Approximate values from a learned model for materials that may not exist:

We ran ML-r²SCAN on a neutral Cu-site vacancy (VCu) in Cu₂(PO₄)H [C2/c] (in the copper-rich limit) and found that its Δμ_tot is 1.14 Bohr magnetons. We ran ML-r2SCAN+rVV10 shifted to the HSE06 gap on AgTiAsO5 [Fmm2] and found that its refractive index n (λ = 589 nm) is 2.10.